Surrogate-model predictions

At the estimated HSE06 level, Nb incorporated on the Ga sublattice paired with Ca incorporated on the Ga sublattice in wurtzite GaN shows an E_bind (Ca_Ga[-1] + Nb_Ga[+2] ⇌ (Ca_Ga–Nb_Ga)[+1], positive if bound) of 1.23 eV. At the ML-HSE06 level, a Co interstitial defect paired with B incorporated on the Si sublattice in 4H-SiC (P63mc, No. 186) (remark: shallow levels aren't counted) shows a (+1/0) level relative to the valence band maximum of 1.38 eV. According to surrogate r2SCAN, migration of the Co interstitial in diamond-cubic C (Fd-3m, No. 227) (q = +2) has a migration barrier of 1.29 eV. At the ML-predicted HSE06 level, a Mn interstitial defect paired with In incorporated on the Hf sublattice in o-HfO2 (Pca21, No. 29) shows an E_bind (neutral defects, positive if bound) of 3.48 eV.